Properties predicted by machine learning for materials that may not exist (not calculations).

We ran ML-HSE06 on a learned potential's paths on Na migration by the vacancy mechanism in K2Na2CdP2 (R-3m) (charge: 2, path: the easiest) and found that its activation energy for migration is 0.5 eV.

We ran ML-r2SCAN on a learned potential's paths on yttrium hopping between interstitial positions in Y2S3 (Fddd) (ion charge: 3, path: the easiest) and found that its activation energy for migration is 2.2 eV.

We ran ML-r2SCAN on a learned potential's paths on oxygen hopping between interstitial positions in TiSnO4 (I-4m2) (path: the easiest) and found that its activation energy for migration is 1.2 eV.

We ran ML-r2SCAN on a learned potential's paths on V_Pd migration in NbPd5Au6N3 (Pmmm) (path: the easiest) and found that its activation energy for migration is 1.1 eV.

We ran ML-HSE06 on a learned potential's paths on V_Hg migration in ordered HgTe0.875S0.125 (F-43m) (ion charge: 2, path: the easiest) and found that its activation energy for migration is 0.8 eV.

We ran ML-r2SCAN on a learned potential's paths on Mg migration by the vacancy mechanism in MgSiN2 (Pna21) (charge: 2, path: the easiest) and found that its activation energy for migration is 0.6 eV.

We ran ML-r2SCAN on a learned potential's paths on V_Sr migration in SrSc2O4 (Cmcm) (ion charge: 2, path: the easiest) and found that its activation energy for migration is 1.4 eV.

When Co migration by the vacancy mechanism in CoScCrO4 (Imma) (charge: 1, path: the easiest) is calculated with ML-r2SCAN on a learned potential's paths, the activation energy for migration is 0.9 eV.

When silver hopping between interstitial positions in Ag2Cd3P10 (R3m) (ion charge: 2, path: the easiest) is calculated with ML-HSE06 on a learned potential's paths, the activation energy for migration is 0.5 eV.

We ran ML-r2SCAN on a learned potential's paths on V_O migration in Sc2Ti2O7 (Fd-3m) (ion charge: -2, path: the easiest) and found that its activation energy for migration is 0.4 eV.

We ran ML-r2SCAN+rVV10 on a learned potential's paths on sulfur hopping between interstitial positions in BeS (F-43m) (path: the easiest) and found that its activation energy for migration is 0.4 eV.

We ran ML-HSE06 on a learned potential's paths on Vac_In migration in InV2O4 (I4_1/a) (ion charge: 2, path: the easiest) and found that its activation energy for migration is 0.7 eV.

When V_O migration in cubic Gd2Ge2O7 (ion charge: -2, path: the easiest) is calculated with ML-HSE06 on a learned potential's paths, the activation energy for migration is 0.7 eV.

We ran ML-r2SCAN on a learned potential's paths on Ca migration by the vacancy mechanism in CaAl2O4 (Pnma) (charge: 2, path: the easiest) and found that its activation energy for migration is 1.1 eV.

When V_Fe migration in CaFeB14 (Imma) (ion charge: 2, path: the easiest) is calculated with ML-r2SCAN on a learned potential's paths, the activation energy for migration is 2.1 eV.

When sulfur hopping between interstitial positions in Na5WSbS8 (I-4) (path: the easiest) is calculated with ML-HSE06 on a learned potential's paths, the activation energy for migration is 0.6 eV.